# ML estimates

[ML-r2SCAN+rVV10] La6 N11 Ni4 Sr1 (space group Immm): predicted Eg = 0.0 eV
[ML-r2SCAN meta-GGA] As1 Bi1 La2 O6 (space group Cmc2_1): predicted Eg = 3.0 eV